Estimates, from a fitted model

For each compound: ML-estimated static dielectric constant; ML-estimated band gap energy [electronvolts]; ML-estimated thermal conductivity [W/(m K)]; ML-estimated Young's modulus [GPa]
Hf1 O3 Y1 = 17 2.97 8 219
Y2NbRuO6 = 22 1.23 2.6 190
Tb4Mn6Si3O18 = 14 4.20 2.2 158
Ge3 Mn1 O6 = 11 3.32 4.0 123
As1 Cu2 Li3 O6 = 9 2.60 3.6 106
fluorine (F) = 2.8 6.13 2.3 8.9
Ca2 Cu1 O6 Te1 = 13 2.72 3.1 153
magnesium nitrate (Mg(NO₃)₂) = 4.5 4.66 3.2 36.8